Surrogate-model predictions

Calculations on interstitial niobium diffusion in 4H-SiC (charge state +4) with ML-predicted r2SCAN yield a migration barrier of 2.19 eV.
Calculations on interstitial iron diffusion in tetragonal SnO (charge state 0) with ML-HSE06 yield a migration barrier of 0.64 eV.
With ML-HSE06, we obtain for Ca on Hf's site next to interstitial N in monoclinic HfO2 (P21/c) an E$_{b}$ for Ca$_{\mathrm{Hf}}^{0}$ + N$_{\mathrm{i}}^{+3}$ → (Ca$_{\mathrm{Hf}}$–N$_{\mathrm{i}}$)$^{+3}$ (positive = bound) of 1.04 eV.
With surrogate HSE06, we obtain for a gallium monovacancy paired with the fluorine interstitial in GaAs an E$_{b}$ for V$_{\mathrm{Ga}}^{-2}$ + F$_{\mathrm{i}}^{-1}$ → (V$_{\mathrm{Ga}}$–F$_{\mathrm{i}}$)$^{-3}$ (positive = bound) of 0.14 eV.